crystal  space group  case  functional  remark  result
monoclinic RhCa₂₉As₄₀  Pm, No. 6  -  ML-r²SCAN  -  ΔE_f -1.09 eV atom⁻¹
CdO  P63mc  (10-10) surface  ML-r²SCAN  -  surface energy γ 0.94 J/m^2
a-SiO₂/a-HfO₂ (oxide layer: 75% In + 25% Li)  -  -  ML-r²SCAN  a learned potential made the glass; this method failed a lab check; the HfO2 is largely crystalline  shift in threshold voltage -0.423 V
amorphous Ge26As16S58  -  -  an ML model of a learned potential  -  density 2.93 g/cm³
orthorhombic SrMg₅Cd₆  Cmmm, No. 65  -  ML-r²SCAN  -  ΔE_f -0.14 eV atom⁻¹
NiSi–GaAs(110) interface  -  -  ML-r²SCAN  -  interfacial energy γ 1.31 J/m^2
rhombohedral CaHfZnAl  R3m, No. 160  -  ML-r²SCAN  -  ΔE_f -0.23 eV atom⁻¹
a-SiO₂/a-HfO₂ (Na oxide layer)  -  -  ML-r²SCAN  a learned potential made the glass; this method failed a lab check; the HfO2 is largely crystalline  shift in threshold voltage -1.634 V